Neural-network predictions for known or invented materials

ML-r2SCAN with HSE06 band edges run on interface between Ti3Au and GaN(0001) (remark: this method failed a lab check) finished: electron Schottky barrier = 0.53 eV
ML-DFT (r2SCAN) run on CaO2Sr (R3m, rhombohedral) finished: clamped-ion permittivity ε∞ computed with the r2SCAN functional = 3.50
ML-DFT (r2SCAN) run on manganese(II) metasilicate (MnSiO3) (R-3c, rhombohedral) finished: formation enthalpy = -2.54 eV atom⁻¹
ML-hybrid DFT (HSE06) run on CoO6PbPu (P-31c, trigonal) finished: electronic contribution to the dielectric constant = 6.03